# Learned estimates of DFT results for real and hypothetical materials (not simulated directly)

1. copper cadmium germanium sulfide in #31, V_Cu center, at the chemical potential limit most favorable to the defect: ML-r²SCAN with HSE06 band edges (remark: further charges may be stable) ΔEf(q = +1) with the Fermi energy at the VBM 1.46 eV
2. Ba3MgSb2O9 in #194, Nd_Ba center, at the chemical potential limit most favorable to the defect: ML-r²SCAN with HSE06 band edges (remark: further charges may be stable) ΔEf(q = +1) with the Fermi energy at the VBM -1.79 eV
3. RbTmS2 in R-3m, Br on S's site, in the growth that favours it most: ML-r²SCAN+rVV10 with HSE06 band edges (remark: further charges may be stable) ΔEf(q = +1) with the Fermi energy at the VBM -1.87 eV
4. dibismuth trimolybdenum dodecaoxide in #14, H_i center, at the chemical potential limit most favorable to the defect: ML-r²SCAN with HSE06 band edges (remark: further charges may be stable) ΔEf(q = +1) with the Fermi energy at the VBM -1.96 eV